Approximate values: calculated results with some random noise added.

Note on a C–C defect pair (C_O–C_O) in ferroelectric orthorhombic HfO₂ (remark: a level of C_O–C_O may be missing): binding energy of the complex (energy cost of separating the pair) for neutral pair from neutral constituents with approximate HSE is about 4.40 eV.
Approximate HSE predicts the binding energy of the complex (energy cost of separating the pair) for neutral pair from neutral constituents for an indium–arsenic divacancy (v_In–v_As) in CuAu-type In₀.₅Ga₀.₅As (ordered alloy structure) (remark: v_In can rearrange into a lower defect) to be about 2.1 eV.
We report the approximate HSE binding energy of the complex (energy cost of separating the pair) for neutral pair from neutral constituents for Al on Zn's site next to interstitial H in zinc-blende ZnSe (F-43m) as about 2.2 eV.
If you need the binding energy of the complex (energy cost of separating the pair) for neutral pair from neutral constituents for a W–Se defect pair (W_Mo–Se_S) in 2H-MoS₂ (P6₃/mmc), approximate HSE gives about 0.01 eV.
